A fitted model's guesses for real and hypothetical materials:

Compound & Theory & Remark & Result \\
\hline
amorphous Al93Sc7 oxide & ML-r²SCAN & a learned potential made the glass & predicted gap with tail states 4.16 eV \\
SiO₂-Y₂O₃-TiO₂ glass (molar ratio 72.9:17.6:9.4) & ML-r²SCAN & a learned potential made the glass & predicted gap with tail states 3.52 eV \\
amorphous Y72Al14Sb14 oxide & ML-r²SCAN & a learned potential made the glass & predicted gap with tail states 3.68 eV \\
amorphous Si33Se67 & ML-HSE & a learned potential made the glass & predicted gap without tail states 3.02 eV \\
Si₀.₇₈Ta₀.₁₆Al₀.₀₆O₁.₄₇N₀.₃₉ glass & ML-HSE & a learned potential made the glass & predicted gap with tail states 3.67 eV \\
Se₂₇S₂₅As₂₃Si₁₈Ge₇ glass & ML-HSE & a learned potential made the glass & predicted gap without tail states 2.53 eV \\
Si₀.₅₂La₀.₄₁Sr₀.₀₇O₁.₀₁N₀.₄₈ glass & ML-r²SCAN & a learned potential made the glass & predicted gap with tail states 3.18 eV \\
amorphous Sb oxynitride with 23% N & ML-HSE & a learned potential made the glass & predicted gap with tail states 2.67 eV \\
Se₃₅As₃₄Sb₃₁ glass & ML-r2SCAN+D3 & a learned potential made the glass & predicted gap without tail states 1.25 eV \\
amorphous Ta48Si29Al23 oxide & ML-r²SCAN & a learned potential made the glass & predicted gap with tail states 3.73 eV \\
Si₀.₅₂Sc₀.₄₈O₁.₅₆N₀.₁₄ glass & ML-r²SCAN & a learned potential made the glass & predicted gap with tail states 3.69 eV \\
Sr₀.₈₁Ge₀.₁₉O₀.₈₁N₀.₂₅ glass & ML-HSE & a learned potential made the glass & predicted gap with tail states 2.68 eV \\
Si₀.₇Mg₀.₁₇Sc₀.₁₃O₁.₂₆N₀.₃₄ glass & ML-r²SCAN & a learned potential made the glass & predicted gap with tail states 3.40 eV \\
Si₈₆Se₁₄ glass & ML-r2SCAN+D3 & a learned potential made the glass & predicted gap without tail states 1.68 eV \\
amorphous Sb89Y11 oxide & ML-r²SCAN & a learned potential made the glass & predicted gap with tail states 2.49 eV \\
SnO₂-SrO-TiO₂ glass (molar ratio 45:29:26) & ML-r²SCAN & a learned potential made the glass & predicted gap with tail states 3.23 eV \\
GeO₂-Ta₂O₅ glass (molar ratio 67.5:32.5) & ML-r²SCAN & a learned potential made the glass & predicted gap with tail states 3.84 eV \\
Ge₄₈Te₃₈S₉As₅ glass & ML-HSE & a learned potential made the glass & predicted gap without tail states 1.33 eV \\
SiO₂-MgO-TiO₂-Ta₂O₅ glass (molar ratio 68.4:18.7:9.3:3.6) & ML-HSE & a learned potential made the glass & predicted gap with tail states 4.57 eV \\
amorphous Sb68Ti28Y4 oxynitride with 26% N & ML-HSE & a learned potential made the glass & predicted gap with tail states 2.75 eV \\
amorphous Ga15As5Te71Se9 & ML-HSE & a learned potential made the glass & predicted gap without tail states 1.28 eV \\
SiO₂-Y₂O₃-Ta₂O₅ glass (molar ratio 78:11.6:10.4) & ML-HSE & a learned potential made the glass & predicted gap with tail states 5.30 eV \\
Ge₄₉Se₃₀Si₂₁ glass & ML-HSE & a learned potential made the glass & predicted gap without tail states 1.71 eV \\
As₅₆S₃₄Sb₁₀ glass & ML-HSE & a learned potential made the glass & predicted gap without tail states 1.95 eV \\